Learned estimates of DFT results for materials that may not exist

Q: What does ML-r2SCAN+U give for CoMo4Ni8O24Pt3(112) (Cmcm)?
A: The E_vac − E_VBM is 5.53 eV.

Task: estimate the ML-r2SCAN result for GeLaZr (P4/nmm).
Answer: incompressibility 71 GPa